Estimates for ideal, clean interfaces

When Fe (110)/TaTe4 (100) is calculated with ML-estimated r2SCAN+rVV10, the work of separation is 1.45 J m⁻².

When R-3m B(01-12) on P-421m AgYTe2(001) is calculated with ML-estimated r2SCAN+rVV10, the work of separation is 1.7 J m⁻².

When TmMg (110)/HfO2 (010) (Pbca) is calculated with ML-estimated r2SCAN+rVV10 (remark: this method failed a lab check: work of separation), the work of separation is 2.28 J m⁻².

When W5Si3 (100)/A15 W (100) is calculated with ML-estimated r2SCAN+rVV10, the work of separation is 4.76 J m⁻².

When HfMo2 (111)/Ti3O (10-10) is calculated with ML-estimated r2SCAN+rVV10, the work of separation is 4.75 J m⁻².

When an Ir (111)/Ta2Si (112) stack is calculated with ML-estimated r2SCAN+rVV10 (remark: this method has passed no lab check, and failed one on pairs that react), the work of separation is 5.09 J m⁻².

When FeNi (100)/MoO3 (100) is calculated with ML-estimated r2SCAN+rVV10 (remark: this method failed a lab check: work of separation), the work of separation is 2.22 J m⁻².

When Sr2Nb2O7 (010)/BaSnO3 (110) is calculated with ML-estimated r2SCAN+rVV10, the work of separation is 1.16 J m⁻².

When a Pb (001)/WC-terminated W2C (110) stack is calculated with ML-estimated r2SCAN+rVV10 (remark: this method has passed no lab check, and failed one on pairs that react), the work of separation is 1.8 J m⁻².

We ran ML-estimated r2SCAN+rVV10 on TlCl (110)/Ag2BaGeS4 (110) and found that its work of separation is 0.59 J m⁻².

We ran ML-estimated r2SCAN+rVV10 on TmOI (001)/MgO2H2 (0001) and found that its work of separation is 0.21 J m⁻².

We ran ML-estimated r2SCAN+rVV10 on Sr2NBr (10-11)/Ho2O2Se (01-11) and found that its work of separation is 0.8 J m⁻².

When PdSb2 (110)/monoclinic MoTe2 (001) is calculated with ML-estimated r2SCAN+rVV10, the work of separation is 0.65 J m⁻².

When a CuPd (110)/HfC (110) stack is calculated with ML-estimated r2SCAN+rVV10 (remark: this method has passed no lab check, and failed one on pairs that react), the work of separation is 4.24 J m⁻².

When BaNbO3 (100)/orthorhombic CsPbBr3 (010) is calculated with ML-estimated r2SCAN+rVV10 (remark: this method failed a lab check: work of separation), the work of separation is 1.11 J m⁻².

We ran ML-estimated r2SCAN+rVV10 on SrBiO3 (10-1)/hexagonal MoS2 (0001) and found that its work of separation is 0.38 J m⁻².